Output of a DFT surrogate for real and hypothetical materials

Crystal & Space group & Functional & Plasma frequency [eV] \\
\hline
Pd$_2$AuAl$_3$ & P4/mmm & ML-r²SCAN & 7.5 \\
HfCoPt$_2$ & P4/mmm & ML-r²SCAN & 3.1 \\